Calculated results with some random noise added

When Zr on La's site next to a vacancy of O in hexagonal La2O3 (P-3m1) is calculated with approximate HSE06, the energy of the -2/-3 transition below the conduction band bottom is 0.53 eV.
When a vacant Mg site in rock-salt MgO is calculated with approximate HSE06, the transition level below conduction band (0/-1) is 5.62 eV.
When Sr at a site normally held by Zr and one C atom in place of a host O atom on neighbouring sites in baddeleyite (ZrO2) is calculated with approximate HSE06, the -2/-4 thermodynamic level (from VBM) is 4 eV.
When Mg substituting for Hf next to Si in place of one Hf atom in polar orthorhombic HfO2 is calculated with approximate HSE06, the transition level for -2/-3 relative to the VBM is 4.88 eV.
When the F_i-F_i pair in silicon is calculated with approximate HSE06, the E_B (neutral) is 1.56 eV.
We ran approximate HSE06 on the nearest-neighbour pair of Be at a site normally held by C and one Ge atom in place of a host C atom in diamond and found that its fixed-charge binding energy for Be_C(0) + Ge_C(0) → Be_C–Ge_C(0) is 3.53 eV.
When the Zr_Al substitutional defect and the N monovacancy on neighbouring sites in wurtzite AlN (P63mc) is calculated with approximate HSE06, the complex binding energy for total charge +2 is -0.61 eV.
When a single Ga vacancy adjacent to C occupying one As site in zinc-blende GaAs (F-43m) is calculated with approximate HSE06 (remark: C_As–v_Ga can rearrange into a lower defect), the transition level above valence band (-1/-2) is 0.25 eV.